Within ML-DFT-r2SCAN, BaBi2Si2S8 (Cc) is found to have a CBM effective mass of 1.26 mₑ.